Neural-network predictions (not simulated directly).

## Pd3Ge (space group I4/mcm), (411)-oriented surface
ML-r²SCAN results
surface energy σ: 1.51 J/m2

## amorphous Si67B21Hf12 oxide
ML-r²SCAN results
remark: a learned potential made the glass
static relative permittivity: 4.64

## HfSiO4 (space group I41/amd), Nb on Hf's site, in the growth that favours it most
ML-r2SCAN with HSE06 band edges results
remark: further charges may be stable
defect formation energy with EF halfway between the VBM and CBM: 0.97 eV

## LaYScBi3 (space group P1)
ML-r2SCAN+rVV10 results
plasma frequency ωp: 1.30 eV

## Ag2Sn2Te3Pb6C2Se4 (space group R-3m)
ML-r²SCAN results
ΔHf: -0.25 eV atom⁻¹

## CuCr2SeO6 (space group R3)
ML-r²SCAN results
predicted band-gap energy: 0.50 eV

## GaAlP2 (space group Cm), 300 K
ML-r²SCAN results
isotopically pure κph: 48 W/mK

## amorphous Si59Mn35Ti6 oxide
ML-HSE06 results
remark: a learned potential made the glass
predicted band gap including tail states: 4.32 eV

## Mg7Sc7Al2Te7N7O3 (space group Pc)
ML-r²SCAN results
effective mass of holes: 0.47 m0

## PbIrO4 (space group P2/c), neutral O vacancy, O-rich
ML-r²SCAN results
formation energy E_f: 2.05 eV

## TaMnPd6 (space group P4/mmm), (103) surface
ML-r²SCAN results
vacuum work function: 4.67 eV

## cubic C(111)/orthorhombic K2PtS2(013) interface, lattice match 2
ML-r2SCAN+rVV10 with HSE06 band edges results
hole barrier from C into K2PtS2: -0.42 eV

## H in Cu at 900 K
ML-r²SCAN results
grain boundary segregation free energy: -0.19 eV

## InTi2TaO8 (space group I-42m)
ML-GW (G0W0 from r2SCAN) results
predicted band-gap energy: 4.05 eV

## monolayer InSe/NbN(100) interface
ML-r2SCAN+rVV10 with HSE06 band edges results
remark: this method failed a lab check
Ec − EF at the interface: 0.27 eV

## Zn2PCl (space group I-42d)
ML-r2SCAN+rVV10 results
effective mass of holes: 1.08 m0

## Sr8Pd3Pt2 (space group Cmmm)
ML-r²SCAN results
predicted band-gap energy: 0.00 eV

## Bi18W3N4O42 (space group Cmmm)
ML-r²SCAN results
modulus of rigidity (G): 29.5 GPa

## NaN2Bi2 (space group C2/m), (001) surface
ML-r2SCAN+rVV10 results
vacuum work function: 3.12 eV

## LiTbSi (space group P-62m)
ML-HSE06 results
remark: 4f levels left out
predicted band-gap energy: 0.00 eV

## Ca2V2O7(O2) (space group C2/c), (110) surface
ML-r²SCAN results
ionization potential: 6.67 eV

## trigonal BaMg2P2(0001)/cubic Ge(100) junction
ML-r2SCAN+rVV10 results
remark: this method failed a lab check
work of separation W_sep: 1.11 J/m2

## LaTaN2 (space group P63/mmc), (0001)-oriented surface
ML-r²SCAN results
vacuum work function: 2.86 eV

## ZnMnSe2 (space group I-42d), V_Se
ML-DD-RSH-CAM results
remark: further charges may be stable
donor level (+1/0) above Ev: 1.72 eV